Approximate values from a learned model (not first-principles results):

Formula & Space group & System & Method & Remark & Transition level ε(0/-) measured from the VBM [eV] \\
\hline
SiP₂ & Pbam & O(P) defect & ML-r2SCAN+rVV10 with HSE06 band edges & further charges may be stable & 1.51 \\
In₂ThF₆ & P6̄2m & Mg(In) defect & ML-r2SCAN with HSE06 band edges & further charges may be stable & 2.51 \\
BaNp(PO4)2 & C2/c & Li on P's site & ML-r2SCAN with HSE06 band edges & further charges may be stable & 1.55 \\
CaSnO3 & R-3 & N on O's site & ML-HSE06 & further charges may be stable & 2.74 \\
Sr₃Zn₆CdNi₂O₁₂ & C2/m & V(Zn) defect & ML-HSE06 & further charges may be stable & 0.69 \\
Sb₂SSe₂ & R3m & V(Sb) defect & ML-r2SCAN+rVV10 with HSE06 band edges & further charges may be stable & 0.00 \\
Ca₃Al₄B₄N₁₀ & P3₂ & N(Al) defect & ML-r2SCAN with HSE06 band edges & further charges may be stable & 2.36 \\
Ba₆SrZr(BO₃)₆ & R3̄ & Bi(Sr) defect & ML-DD-RSH-CAM & further charges may be stable & 6.17 \\
Sr6Te3SeS2 & C2/m & Cr on Sr's site & ML-DD-RSH-CAM & further charges may be stable & 1.94 \\
Sb2SiS5 & P21/c & Si vacancy & ML-DD-RSH-CAM & further charges may be stable & 1.57 \\
Ag2GeTe2S & Cmc21 & N on Te's site & ML-r2SCAN+rVV10 with HSE06 band edges & further charges may be stable & 0.06 \\
zircon-type TbPO₄ & - & N(O) defect & ML-HSE06 & further charges may be stable; 4f levels left out & 2.84 \\
MoTe₂ & P6₃/mmc & V(Te) defect & ML-HSE06 & further charges may be stable & 0.81 \\
CsK₂Sc(PO₄)₂ & P3̄m1 & V(Cs) defect & ML-r2SCAN with HSE06 band edges & further charges may be stable & 1.37 \\
Ca₂CuZn₂P₃ & P6₃/mmc & Si(P) defect & ML-HSE06 & further charges may be stable & 0.01 \\
Cd₄GeS₆ & Cc & N(S) defect & ML-HSE06 & further charges may be stable & 0.64 \\
CsTbZnSe₃ & Cmcm & Cu(Zn) defect & ML-r2SCAN+rVV10 with HSE06 band edges & further charges may be stable; 4f levels left out & 0.88 \\
CaAl₄S₇ & Pmn2₁ & V(S) defect & ML-r2SCAN with HSE06 band edges & further charges may be stable & 3.86 \\
TbPtSb & F-43m & Ge on Sb's site & ML-r2SCAN with HSE06 band edges & further charges may be stable; 4f levels left out & 0.00 \\
InP & P6₃mc & O(P) defect & ML-HSE06 & further charges may be stable & 1.36 \\
Hg₂MgTe₃ & Cmc2₁ & Ac(Hg) defect & ML-HSE06 & further charges may be stable & 1.25 \\
AlSiBi₃ & Pnma & V(Al) defect & ML-r2SCAN with HSE06 band edges & further charges may be stable & 0.04 \\
CaWO4 & I41/a & interstitial H & ML-DD-RSH-CAM & further charges may be stable & 5.87 \\
KY₂CuSe₄ & P4₁ & N(Se) defect & ML-r2SCAN with HSE06 band edges & further charges may be stable & 0.20 \\